Learned estimates of DFT results for known or invented materials (not first-principles results).

1. Ca (calcium) [P6_3/mmc], dilute solid solution of barium: ML-r2SCAN heat of solution from its element 0.55 eV